Estimates for ideal, clean interfaces

* NbB₂(101̄1) (P6/mmm)/FeAl₆(100) (Cmcm) interface: estimated r2SCAN+rVV10 work of separation 2.4 J/m²
* Li₂O(110)–Cu(111) interface: estimated r2SCAN+rVV10 (remark: this method failed a lab check: a work of adhesion's change between two substrates) work of separation 1.2 J/m²
* TiC(110)–V(110) interface: estimated r2SCAN+rVV10 (remark: this method has passed no lab check, and failed one on pairs that react) work of separation 5.7 J/m²
* ZrRh₃(111) (Pm3̄m)/InGaO₃(0001) (P6₃/mmc) interface: estimated r2SCAN+rVV10 (remark: this method failed a lab check: work of separation) work of separation 2.1 J/m²
* InGaSb₂(100) (P4̄m2) [zincblende (110)]/KLaO₂(0001) (R3̄m) interface: estimated r2SCAN+rVV10 work of separation 0.3 J/m²
* TiW(110) (Fd3̄m) [bcc (110)]/CdZnTe₂(100) (P4̄m2) [zincblende (110)] interface: estimated r2SCAN+rVV10 (remark: this method failed a lab check: work of separation) work of separation 2.1 J/m²
* KAlF₄(001) (P4/mbm)/Zr₃GeO₈(001) (I4̄2m) interface: estimated r2SCAN+rVV10 work of separation 0.3 J/m²
* I4/mcm Ni2B(110) on P63/mmc Ti2InN(0001): estimated r2SCAN+rVV10 work of separation 5.1 J/m²
* ZrGeTe₄(010) (Cmc2₁)/CaSnO₃(001) (Pnma) interface: estimated r2SCAN+rVV10 work of separation 0.3 J/m²
* I4/mmm SrO2(001) on Fm-3m ScN(100): estimated r2SCAN+rVV10 work of separation 0.7 J/m²
* PdCu₃(111) (Pm3̄m)/V₃S(110) (I4̄2m) interface: estimated r2SCAN+rVV10 work of separation 3.1 J/m²
* CuTe(001) (Pmmn)/Bi₂Se₃O₁₀(110) (C2/c) interface: estimated r2SCAN+rVV10 (remark: this method failed a lab check: work of separation) work of separation 0.2 J/m²